Machine-learning estimates, not calculations

- θ-Al2O3 [C2/m], one B atom in place of a host Al atom directly beside interstitial Cr: surrogate HSE06 neutral binding energy 0.98 eV
- monoclinic HfO2, V_O-N_i pair: ML-predicted HSE06 pair binding energy for a Fermi level at the conduction band's bottom 0.59 eV
- alpha-quartz SiO2 [P3221], nearest-neighbor pair of an O_i interstitial and beryllium at a silicon site: ML-HSE06 Fermi-level-dependent binding energy at mid-gap 1.3 eV
- InGaZnO4 [P2/m], Nb at a site normally held by Zn and interstitial O side by side, an ordered alloy: ML-HSE06 complex binding energy, Nb_Zn(+1) + O_i(0) → Nb_Zn–O_i(+1) 2.21 eV
- diamond cubic Si, one F atom in an interstitial position adjacent to the Ni interstitial: ML-predicted HSE06 binding energy (attraction positive) for F_i(+1) + Ni_i(0) → F_i–Ni_i(+1) 0.21 eV
- bulk hexagonal BN, Sn atom occupying a B site next to Zn at a B site: surrogate HSE06 binding energy (positive if they attract) (between neutral defects) 3.16 eV
- β-Ga2O3, substitutional C on the O site in the first coordination shell of the F_i defect: ML-predicted HSE06 binding energy for all-neutral constituents 2.06 eV
- wurtzite GaN [P63mc], S_N-W_Ga pair: estimated HSE06 neutral complex dissociation energy 0.49 eV
- 4H-SiC [P63mc], F_C substitution paired with substitutional S on the C sublattice: ML-HSE06 complex binding energy for total charge +1 1.61 eV
- B4 ZnO, Al occupying one Zn site with the Y_Zn substitutional defect as its nearest neighbour: estimated HSE06 neutral complex dissociation energy -0.42 eV
- cubic diamond (C), Be at a site normally held by C and one Ni atom in an interstitial position on neighbouring sites: ML-HSE06 reaction energy gain for Be_C(-2) + Ni_i(+1) → Be_C–Ni_i(-1) 3.77 eV
- HfZrO4 [Pc], F on O's site next to interstitial C, an ordered alloy: ML-estimated HSE06 reaction energy gain for F_O(+1) + C_i(0) → F_O–C_i(+1) 0.24 eV
- w-AlN, extra N atom between lattice sites in the first coordination shell of a single Al vacancy: ML-HSE06 binding energy associated with v_Al(-2) + N_i(0) → v_Al–N_i(-2) 2.93 eV
- monoclinic ZrO2, Cl_O-Fe_i pair: ML-HSE06 binding energy at E_F = the host's own trapped hole's level -1.14 eV
- cubic Y2O3 [Ia-3], F on O's site next to P on O's site: ML-predicted HSE06 binding energy in the neutral charge state 2.93 eV
- β-Si3N4 [P63/m], complex of a C atom occupying a Si site and a C atom occupying a Si site: ML-predicted HSE06 binding energy (positive if they attract) (C_Si(+1) + C_Si(+1) → C_Si–C_Si(+2)) 0.97 eV
- 2H-WS2 [P63/mmc], O at an interstitial site with a single Be interstitial as its nearest neighbour: ML-HSE06 binding energy of the -1 complex 1.56 eV